Estimates for ideal, clean interfaces

compound & functional & interfacial work of separation [J/m²] \\
\hline
cubic CoAl (110) deposited on hexagonal PtSb (10-10) & ML-predicted r²SCAN+rVV10 & 2.52 \\
half-Heusler NbFeSb (110) deposited on cubic PbS (110) & ML-predicted r²SCAN+rVV10 & 2.11 \\
P42/ncm AuBr(001) on Fd-3m Si(100) & ML-predicted r²SCAN+rVV10 & 0.48 \\
hexagonal Ta2AlC (0001) deposited on cubic Nb3Sn (100) & ML-predicted r²SCAN+rVV10 & 4.55 \\